Estimated by a model fitted to DFT

We ran ML-estimated HSE on a pair made of an O-on-In antisite defect and Re substituting for In (OIn–ReIn) in InGaZnO<sub>4</sub> in P2/m (an ordered alloy) (remark: shallow levels aren't counted) and found that its transition level above valence band (+2/+1) is 2.07 eV.

We ran ML-HSE on a pair made of Ge substituting for Sn and a Cl interstitial (Ge<sub>Sn</sub>–Cl<sub>i</sub>) in α-SnO in P4/nmm and found that its binding energy (positive if they attract) (Fermi level at the conduction band's bottom) is 0.15 eV.

We ran ML-HSE on a pair made of C substituting for Zr and Ti substituting for Zr (CZr–TiZr) in monoclinic ZrO<sub>2</sub> (remark: shallow levels aren't counted) and found that its transition level above valence band (+1/0) is 0.83 eV.

We ran estimated HSE on a pair made of substitutional Sc and substitutional Zn (ScSi–ZnSi) in diamond cubic Si in Fd-3m and found that its binding energy (positive if they attract) (Sc_Si(+1) + Zn_Si(0) → Sc_Si–Zn_Si(+1)) is 1.76 eV.